Predictions of a model fitted to DFT

ML-r²SCAN+rVV10 gives trigonal Br6LiNaOs [#163] a hole mass (along c) of 4.9 m_e.